compound & symmetry & theory & Debye temperature from the mean phonon frequency [K] \\
\hline
Mn$_2$GeSb$_4$Te$_2$O$_{18}$ & P$\bar{1}$ & ML-r2SCAN+U & 732 \\
K4NiMoO6 & P-1 & ML-r²SCAN & 549 \\
Ti$_2$Cu$_3$Ge$_6$Pd & P4/nmm & ML-r²SCAN & 319 \\
HoPO4 & I41/amd & ML-r²SCAN & 924 \\
Mn3(PS4)2 & P21/c & ML-r2SCAN+U & 482 \\
IrLa$_3$Ge$_3$ & Im$\bar{3}$m & ML-r²SCAN & 215 \\
TaMnMg$_2$O$_6$ & P1 & ML-r2SCAN+U & 730 \\
Ba4MgCu4SbWO13 & Cmmm & ML-r2SCAN+U & 552 \\
Mg$_2$Ag$_6$Te$_3$Pb$_3$Se$_2$O$_{24}$ & C2/c & ML-r²SCAN & 616 \\
gallogermanate iodide sodalite (Ga$_3$Na$_4$Ge$_3$O$_{12}$I) & - & ML-r²SCAN & 675 \\
Cr$_3$AgS$_5$ & C2/m & ML-r²SCAN & 446 \\
SnBeO$_3$ & R3c & ML-r²SCAN & 883 \\
CuTl$_2$LiSe$_4$ & I$\bar{4}$ & ML-r2SCAN+rVV10 & 281 \\
AgGeW$_4$Se$_8$ & F$\bar{4}$3m & ML-r²SCAN & 317 \\
Sn$_2$LaBa$_3$O$_9$ & P$\bar{3}$m1 & ML-r2SCAN+U & 474 \\
Ag$_2$YDyGe$_2$ & R3 & ML-r²SCAN & 236 \\